Machine-learned estimates follow: all values approximate what the named method would give, and none is a calculation or measurement. Some random noise has been added.

This section concerns the Ni interstitial at the boundary between Si(001) and a film of Ga (remark: an idealized interface), whose interfacial dopant segregation energy in estimated r²SCAN is -1.7 eV.
Estimated r²SCAN puts the segregation energy for interstitial Nb at the interface that Si(111) forms with Pd5B2 (remark: an idealized interface) at -1.74 eV.
In estimated r²SCAN, the segregation energy per dopant atom associated with Ga on the Si sublattice at the Tm/SiGe(001) interface (remark: an idealized interface) is -0.7 eV.
For a system consisting of B on the Si sublattice placed at the LaSi2 (ThSi2 type)-on-SiGe(001) interface (remark: an idealized interface), the estimated r²SCAN best-site segregation energy (interface minus semiconductor interior) is -0.5 eV.
The pairing energy (isolated defects minus complex) for neutral pair from neutral constituents obtained with estimated HSE06 for Se on the O site adjacent to Te on the O site (Se_O–Te_O) in alpha-Al2O3 is 0.1 eV.
[estimated HSE06] The E$_{bind}$ (energy cost of separating the pair) for neutral pair from neutral constituents for F on Si's site next to Te on Si's site in diamond cubic Si (Fd-3m) is about 2.31 eV.
